Estimated by a model fitted to DFT

Calculations on chromium interstitial migration in rhombohedral lanthanum aluminum oxide (singly positive) with ML-HSE yield a migration barrier of 1.51 eV.
With ML-estimated HSE, we obtain for hafnium interstitial migration in α-quartz silicon dioxide (net charge 0) a migration barrier of 1.36 eV.
Calculations on diffusion of hafnium-site copper via hafnium vacancies in monoclinic hafnium dioxide (net charge -6) with ML-estimated HSE yield a migration barrier of 2.4 eV.
Calculations on Ru migration by the interstitial mechanism in ZrO2 (space group P21/c) (monoclinic, charge 0) with ML-estimated r²SCAN yield a migration barrier of 2.48 eV.
Calculations on copper interstitial migration in rutile stannic oxide (triply positive) with estimated r²SCAN yield a migration barrier of 0.56 eV.
With surrogate r²SCAN, we obtain for yttrium interstitial migration in zinc(II) selenide (triply positive) a migration barrier of 1.42 eV.
With ML-HSE, we obtain for Ag migration by the interstitial mechanism in La2O3 (space group P-3m1) (hexagonal, charge +2) a migration barrier of 1.02 eV.
Calculations on selenium interstitial migration in β-trisilicon tetranitride (net charge 0) with surrogate r²SCAN yield a migration barrier of 0.3 eV.
With ML-r²SCAN, we obtain for S migration by the interstitial mechanism in Sc2O3 (space group Ia-3) (bixbyite, charge -2) a migration barrier of 1.85 eV.
With ML-estimated r²SCAN, we obtain for Ca migration by the interstitial mechanism in InGaZnO4 (space group P2/m) (ordered crystalline, charge +2) a migration barrier of 1.16 eV.
With ML-r²SCAN, we obtain for W migration by the vacancy mechanism in Al2O3 (space group R-3c) (corundum, on Al's site, paired with a vacancy of Al, charge -2) a migration barrier of 2.94 eV.
Calculations on nickel interstitial migration in rutile titania (net charge 0) with ML-HSE yield a migration barrier of 0.57 eV.
With ML-r²SCAN, we obtain for molybdenum interstitial migration in 4H-carborundum (doubly positive) a migration barrier of 2.98 eV.
Calculations on diffusion of phosphorus-site selenium via phosphorus vacancies in gallium(III) phosphide (doubly positive) with ML-predicted r²SCAN yield a migration barrier of 2.74 eV.
Calculations on chromium interstitial migration in fluorite-type calcium difluoride (net charge 0) with estimated r²SCAN yield a migration barrier of 1.05 eV.
With ML-r²SCAN, we obtain for diffusion of copper-site beryllium via copper vacancies in copper a migration barrier of 0.76 eV.
With ML-predicted HSE, we obtain for gold interstitial migration in aluminium arsenide (singly positive) a migration barrier of 0.42 eV.
Calculations on diffusion of zinc-site niobium via zinc vacancies in zinc blende ZnS (singly positive) with surrogate r²SCAN yield a migration barrier of 1.81 eV.
With surrogate HSE, we obtain for Mn migration by the interstitial mechanism in ZnTe (space group F-43m) (zinc-blende, charge 0) a migration barrier of 0.49 eV.
Calculations on vanadium interstitial migration in garnet Y3Al5O12 (triply positive) with ML-estimated r²SCAN yield a migration barrier of 1.21 eV.
Calculations on diffusion of oxygen-site sulfur via oxygen vacancies in rhombohedral lithium metatantalate (net charge 0) with estimated r²SCAN yield a migration barrier of 3.47 eV.
With ML-estimated r²SCAN, we obtain for nickel interstitial migration in zircon-type hafnium orthosilicate (singly positive) a migration barrier of 0.45 eV.
Calculations on P migration by the interstitial mechanism in YOF (space group R-3m) (rhombohedral, charge +3) with ML-HSE yield a migration barrier of 1.63 eV.
Calculations on arsenic interstitial migration in cuprite dicopper oxide (singly positive) with ML-r²SCAN yield a migration barrier of 0.64 eV.
Calculations on aluminum interstitial migration in ordered zinc blende Si0.5Ge0.5 (net charge 0) with surrogate r²SCAN yield a migration barrier of 1.38 eV.
Calculations on diffusion of gallium-site molybdenum via gallium vacancies in β-gallia (net charge 0) with ML-r²SCAN yield a migration barrier of 2.84 eV.
Calculations on diffusion of phosphorus-site carbon via phosphorus vacancies in indium(III) phosphide (doubly positive) with ML-predicted r²SCAN yield a migration barrier of 2.22 eV.
Calculations on tungsten interstitial migration in orthorhombic yttrium trifluoride (triply positive) with surrogate HSE yield a migration barrier of 2.08 eV.
With ML-predicted r²SCAN, we obtain for chromium interstitial migration in zinc blende boron nitride (doubly positive) a migration barrier of 2.44 eV.
With ML-estimated r²SCAN, we obtain for nickel interstitial migration in magnesia (singly positive) a migration barrier of 0.43 eV.
With estimated r²SCAN, we obtain for diffusion of oxygen-site chlorine via oxygen vacancies in zircon-type ZrSiO4 (singly positive) a migration barrier of 4.16 eV.
With ML-estimated r²SCAN, we obtain for zirconium interstitial migration in gallium(III) nitride (doubly positive) a migration barrier of 1.83 eV.